Estimates from a network trained on simulations for materials that may not exist.

ML-r²SCAN with HSE06's shift gives GeAsTeSe glass (atomic ratio Ge:As:Te:Se = 16:7:39:38) (remark: a learned potential made the glass; this method failed a lab check) a predicted Tauc gap of 0.98 eV.
ML-HSE06 hybrid DFT gives a (100)-oriented surface of zinc hafnium fluoride (ZnHfF₆) (space group No. 225) (from the bulk band edges) an IP of 11.46 eV.
ML-HSE06 hybrid DFT gives LiAsO₃ (space group No. 52) an ε_∞ of 3.24.
ML-r2SCAN meta-GGA gives WTe₃O₁₂ (space group No. 3) a predicted E_gap of 2.37 eV.
ML-r2SCAN meta-GGA predicts that a neutral Ba vacancy (V_Ba) in Ba-Zn compound Ba₅Zn₃ (space group No. 140) (Ba-rich chemical potentials) has an E_f of 0.87 eV.
ML-r²SCAN+rVV10 with HSE06 band edges gives Im-3m W(110) on Pa-3 ZnSe2(100) (remark: this method failed a lab check) an n-type SBH of 1.37 eV.
ML-r²SCAN+rVV10 with HSE06 band edges predicts that Fm-3m CaO(100) on I-42d CuBS2(110) has a valence band lineup (CaO measured from CuBS₂) of 0.58 eV.
ML-r²SCAN+rVV10 with HSE06 band edges gives a V₃Sn(110) (Pm3̄n) contact to barium telluride (100) (Fm3̄m), coincidence cell 2 (remark: this method failed a lab check) an n-type SBH of 0.19 eV.
ML-r2SCAN meta-GGA gives a neutral O vacancy (V_O) in copper cadmium oxide (CuCd₂O₄) (space group No. 2) (O-rich chemical potentials) an E_f of 0.70 eV.
ML-r2SCAN meta-GGA predicts that LiB₄CN₃(001) (space group No. 63) has an IP of 3.23 eV.
ML-HSEsol predicts that silver magnesium aluminum sulfide (AgMg₂AlS₄) (space group No. 121) (remark: without LO-TO splitting) has a top zone-centre optical mode of 433 1/cm.
ML-r2SCAN meta-GGA gives LaMg2Nb2 (space group I4/mmm) a plasma frequency ω_p of 3.90 eV.
ML-HSE06 with spin–orbit coupling predicts that the In₀.₃₇₅Al₀.₅₆₂₅Ga₀.₀₆₂₅As/InₓAl₁₋ₓAs (x = 0.5) heterojunction on Ge(001) (remark: this method failed a lab check) has a conduction band lineup (In₀.₅Al₀.₅As measured from In₀.₃₇₅Al₀.₅₆₂₅Ga₀.₀₆₂₅As) of -0.10 eV.
ML-r²SCAN+rVV10 gives Mg₃₅Zn₁₅O₅₀ glass (remark: a learned potential made the glass) an E of 111 GPa.
ML-r2SCAN meta-GGA predicts that the (130) surface of RbAl3Cu4Au5 (space group Cmmm) has an E_surf of 0.84 J/m2.
ML-r²SCAN+rVV10 with HSE06 band edges gives the bismuth oxyselenide (112) (I4/mmm)/distrontium silicide (001) (Pnma) heterojunction a valence band lineup (Bi₂O₂Se measured from Sr₂Si) of -1.43 eV.
ML-r2SCAN meta-GGA predicts that thallium chromium vanadium sulfide (TlCr₃V₂S₈) (space group No. 8) has a r2SCAN electronic dielectric constant of 10.3.
ML-r²SCAN+rVV10 predicts that CuNbO₃(021) (C2/m)/tin dioxide (110) (P4₂/mnm) (remark: this method failed a lab check) has an ideal work of separation of 1.46 J/m2.
ML-r²SCAN+rVV10 gives Cs5POsClO8 (space group P21) a predicted E_gap of 1.03 eV.
ML-r2SCAN meta-GGA predicts that Cs₂HgTe₂O₆ (space group No. 12) has an E_form of -1.22 eV per atom.
ML-r²SCAN+rVV10 predicts that CuPuSe4 (space group P4/nbm) has an E_form of -0.85 eV per atom.
ML-r²SCAN with HSE06 band edges predicts that a Sb-on-As substitution (Sb_As) in Al₃AgAs₂Se₂ (space group No. 115) (at the chemical potential limit most favorable to the defect) (remark: further charges may be stable) has an energy of defect formation with the Fermi level at the gap centre of 0.43 eV.
ML-r²SCAN with HSE06 band edges gives the nickel triphosphide/silicon(100) interface, with segregated In (remark: this method failed a lab check) an n-type SBH of 0.33 eV.
ML-DFT (PBEsol) gives Al₆Ce₈N₆O₃(102) (space group No. 51) an E_surf of 1.29 J/m2.
ML-r²SCAN on a learned potential's paths predicts that As diffusion via vacancies in scandium arsenide (ScAs₈) (space group No. 139) (path: the easiest) has a migration barrier of 0.36 eV.
ML-r2SCAN meta-GGA predicts that a pair of Co_F and F_Co antisite defects in cobalt fluoride (CoF₃) (space group No. 136) (charge: 0) has a site-exchange energy for two neighboring atoms of 5.60 eV.
ML-r2SCAN meta-GGA gives a (112̄0)-oriented surface of calcium mercury titanium oxide (CaHgTi₂O₆) (space group No. 146) an IP of 6.55 eV.
ML-r²SCAN with hybrid band edges gives an a-Lu₀.₆La₀.₄O₁.₅ gate dielectric on gallium nitride (remark: a learned potential made the glass; this method failed a lab check) a conduction band offset (CBO, Lu₀.₆La₀.₄O₁.₅ minus GaN) of 1.56 eV.
ML-r2SCAN meta-GGA predicts that a (001)-oriented surface of barium indium oxide (BaIn₂O₄) (space group No. 62) has an IP of 5.00 eV.
ML-r²SCAN and r²SCAN+rVV10 gives magnesium indium selenide (Mg₂In₂Se₅) (space group No. 6) a static dielectric constant of 9.9.
ML-r²SCAN+U, with HSE06's ε∞ gives Zn₂Sb₃AlO₈ (space group No. 166) a static dielectric constant of 12.8.
ML-r²SCAN+rVV10 gives KCsWS4 (space group P21/m) an E_form of -1.17 eV per atom.